Output of a DFT surrogate for materials that may not exist (not simulated directly):

Ba2CaC6O6N6 (space group R-3), O on N's site by ML-r²SCAN with HSE06 band edges (remark: further charges may be stable) -> transition level above valence band (+1/0) 4.1 eV